Estimates for ideal, clean interfaces

According to ML-r2SCAN+rVV10, trigonal CaZn₂P₂(0001) deposited on tetragonal CuInS₂(110) has an ideal work of separation of 0.63 J/m².
According to ML-r2SCAN+rVV10, the Ir(001)/Ta₂C(011̄2) (anti-CdI2 type) interface (remark: this method has passed no lab check, and failed one on pairs that react) has an ideal work of separation of 5.51 J/m².